A machine-learned model estimated all of the following values to approximate the stated functional; they are not calculations or measurements. Some random noise has been added.

According to estimated HSE06, the pair binding energy for a complex of the Cl_i defect and substitutional Te on the N site at nearest-neighbour separation in wurtzite GaN (remark: all defects neutral) equals 2.3 eV.
Note on zinc-blende InP containing one Co atom in an interstitial position and one Cl atom in place of a host P atom as nearest neighbours: association energy (energy released on pairing, with all species neutral) with estimated HSE06 is 0.76 eV.
Checked the estimated HSE06 total binding energy for a cluster of four In substituted next to a vacancy in Si (Fd-3m) (remark: all defects neutral) and got 6.6 eV.
Turning to Au(111) deposited over F at 1/3 monolayer coverage on α-MoB-type MoB(112) (remark: this method has passed no lab check, and failed one on pairs that react), the estimated r2SCAN+rVV10 relaxed work of separation (cost per unit area of detaching the film, with the impurity on the more favourable face) amounts to about 1.2 J/m2.
Our estimated r2SCAN estimate of the segregation energy (best interface site versus semiconductor bulk, negative values favour pile-up) for the Sr (fcc)/Ge(001) interface with the Be_Ge substitutional defect (remark: an idealized interface) is about -0.8 eV.
Estimated r2SCAN+rVV10 puts the interfacial work of separation (both surfaces relaxed, impurity retained by the one that binds it more strongly) for a film of V(110) on V-ended SrVO3(001) (cubic perovskite structure) with Ti at 10.3 atoms per nm² at the interface (remark: this method has passed no lab check, and failed one on pairs that react) at 4.08 J/m2.
Property: pair binding strength (energy by which the neutral pair lies below its separate neutral constituents); system: the 1NN complex of a single Ni interstitial with the Pt_i defect in In0.5Ga0.5As, with In and Ga in alternate (001) planes (the real alloy is mostly random); estimated HSE06 value: 0.8 eV.
For the pairing energy (isolated neutral defects minus neutral pair, positive if bound) of one Mg atom in place of a host Ge atom immediately neighbouring an extra W atom between lattice sites in Ge, estimated HSE06 yields 2.28 eV.
Estimated r2SCAN | As occupying one Ge site at the interface that Ge(110) forms with WSi2 (MoSi2 type) (remark: an idealized interface) | solute segregation energy (energy with the dopant at its preferred interface site less that with it in the semiconductor) | -1.2 eV
With the estimated HSE06 functional, the neutral-pair binding energy for the 1NN complex of Cr substituting for Si with Bi at a site normally held by Si in SiGe (F-43m) works out to 1.4 eV.
Turning to α-silicon nitride-type Si3N4(0001) coated with Li(110), with Mg at a dose of 8.7e14 cm^-2 at the boundary (remark: not checked against measurements), the estimated r2SCAN work of separation (relaxed separated slabs minus the joined interface, per unit area, with the impurity on its preferred side) amounts to 1.07 J/m².
The value we adopt for the estimated r2SCAN energy of segregation (dopant at the optimal interface site minus dopant in the semiconductor) of the Zn interstitial in the interfacial region of Eu/Ge(001) (remark: an idealized interface) is -2.9 eV.
What does estimated r2SCAN give for the interface segregation energy (referenced to the dopant inside the semiconductor, negative if the best interface site attracts it) of substitutional Al on the Si site at an interface site in the Cr/Si(001) stack (remark: an idealized interface)? -1.65 eV.
The solute segregation energy (energy with the dopant at its preferred interface site less that with it in the semiconductor) for an interstitial B atom placed at the Ti2Pd3-on-Si(001) interface (remark: an idealized interface), according to estimated r2SCAN, is about -3.07 eV.
